Task: estimate the ML-HSE result for Mn2Cr6Sn2Bi2O23 [Pc, #7].
Answer: predicted Eg 1.6 eV

Task: estimate the ML-r²SCAN result for a dilute Cr dopant in zirconium [P6_3/mmc, #194].
Answer: solution energy referenced to the solute's elemental chemical potential 0.8 eV

Q: What does an ML model of a dielectric-dependent hybrid + spin-orbit coupling give for a La0.5Bi0.5Al0.25Sc0.75O3/Ag0.5K0.5SbO3 heterostructure, pseudomorphic on NaNbO3(001) (remark: this method failed a lab check)?
A: The valence band offset (first layer relative to the second layer) is 0.5 eV.

Task: estimate the ML-r²SCAN result for Au3Al8 [Cmmm, #65].
Answer: predicted Eg 0.0 eV

Q: What does ML-r²SCAN give for BaRh2In2 [P4/nmm, #129]?
A: The modulus of rigidity (G) is 24 GPa.

Task: estimate the ML-r²SCAN result for RhPtGa2 [C2/m, #12].
Answer: plasma frequency ωp 5.2 eV

Q: What does ML-r2SCAN+rVV10 give for SiAs4Se8(100) [F-43m, #216]?
A: The specific surface energy is 0.3 J m⁻².

Q: What does ML-r2SCAN on a learned potential's paths give for diffusion of interstitial phosphorus in TiP3 [Pm-3m, #221] (path: the easiest)?
A: The barrier height for migration is 0.5 eV.

Task: estimate the ML-PBEsol+U result for manganese cobaltite [Fd-3m, #227] (remark: without LO-TO splitting).
Answer: highest Γ-point phonon frequency 664 cm^-1

Task: estimate the ML-HSE result for AlTa3O9 [P21].
Answer: enthalpy of formation -2.9 eV atom⁻¹

Q: What does ML-r²SCAN give for the V3Pd/Si(111) interface?
A: The interface energy per unit area is -0.2 J m⁻².

Task: estimate the ML-r2SCAN+rVV10 result for KAg2InCl6 [R3].
Answer: effective mass of electrons 0.4 mₑ

Task: estimate the ML model of a learned potential result for a-MgO-SiO2-Ta2O5-Al2O3 (molar ratio 45.8:42.5:7.3:4.5).
Answer: density ρ 3.6 g cm⁻³

Task: estimate the ML-r2SCAN+rVV10 result for CuAg2OsBr8 [P2/m, #10].
Answer: enthalpy of formation -0.3 eV atom⁻¹

Q: What does ML-r²SCAN give for CoGeS [Pmn2_1, #31]?
A: The plasma frequency ωp is 2.5 eV.

Q: What does ML-r²SCAN give for quaternary Heusler MnFeCoSi?
A: The average linear thermal expansion coefficient at room temperature is 9 ×10⁻⁶ K⁻¹.

Q: What does ML-r²SCAN give for Y6MgZrGa2Si2 [Fmm2, #42]?
A: The modulus of rigidity (G) is 43 GPa.

Q: What does ML-r²SCAN give for amorphous BaO-doped HfO2 (8 mol% BaO) (remark: a learned potential made the glass)?
A: The zero-frequency dielectric constant is 18.

Q: What does ML-HSE give for a Sm dopant on a Mg site in orthorhombic Mg2GeO4 [Imma] (remark: further charges may be stable; 4f levels left out)?
A: The (+1/0) charge transition level above the VBM is 4.9 eV.

Q: What does ML-HSE give for NbAg2H2Ru6O15 [Fdd2, #43]?
A: The predicted Eg is 0.3 eV.

Q: What does ML-r2SCAN+rVV10 with HSE06 band edges give for Gd2Sn2O7(110)/InNbO4(110) (remark: 4f levels left out)?
A: The valence band offset (film relative to the substrate) is 0.2 eV.

Task: estimate the ML-r²SCAN result for Fr2KScF6 [Fm-3m, #225].
Answer: modulus of rigidity (G) 17 GPa

Task: estimate the ML-r2SCAN and r2SCAN+rVV10 result for SrSnGeS5 [I4/mmm, #139].
Answer: high-frequency dielectric constant 5.9

Q: What does ML-r2SCAN+rVV10 give for C6H10N8S2 [C2/c, #15]?
A: The effective mass of electrons is 5 mₑ.

Q: What does ML-r²SCAN give for the PtSb/6H-SiC(000-1) interface?
A: The interface energy per unit area is 0.9 J m⁻².

Task: estimate the ML model of a learned potential result for amorphous Si39Al37Y24 oxide.
Answer: density ρ 3.2 g cm⁻³

Q: What does ML-r2SCAN with HSE06's shift give for amorphous As63Ba37 oxide (remark: a learned potential made the glass; this method failed a lab check)?
A: The predicted Tauc optical gap is 4.7 eV.

Task: estimate the ML-r²SCAN result for La2Pd4InGa [P-3m1].
Answer: plasma frequency ωp 4.8 eV

Q: What does ML-r2SCAN+U and HSE06 give for Na2CaGaF7 [Imma]?
A: The high-frequency dielectric constant is 1.9.

Q: What does ML-r2SCAN with HSE06 band edges give for the point defect Zr_O in LaAuO3 [Pbcm, #57] (in the growth environment that most promotes this defect) (remark: further charges may be stable)?
A: The formation energy ΔEf with the Fermi level at the center of the bandgap is 7.0 eV.

Task: estimate the ML-r2SCAN with HSE06 band edges result for the point defect C_P in CuNiPS3 [P2_12_12_1, #19] (in the growth environment that most promotes this defect) (remark: further charges may be stable).
Answer: formation energy ΔEf with the Fermi level at the center of the bandgap 2.2 eV

Q: What does ML-HSE give for the point defect C_O in Ag2MgGeO4 [I-4, #82] (remark: further charges may be stable)?
A: The (0/-1) charge transition level above the VBM is 1.9 eV.